| crystal | functional | remark | index of refraction at 633 nm |
|---|---|---|---|
| amorphous Ni66W34 oxide | ML-r2SCAN with HSE06's shift | a learned potential made the glass; this method failed a lab check | 1.981 |